Surrogate-model predictions for known or invented materials

When CO5PV (P-1, #2) is calculated with ML-r2SCAN+U, the Weiss temperature is 19 K.
When Br12I16Mn3Pu4Rb6 (I4/mmm, #139) is calculated with ML-DFT-r2SCAN, the Weiss temperature is -27 K.
We ran ML-DFT-r2SCAN on K4O4Os (I4/m, #87) and found that its Weiss temperature is -16 K.
We ran ML-DFT-r2SCAN on CrMoO8Y2 (Cmmm, #65) and found that its Weiss temperature is 20 K.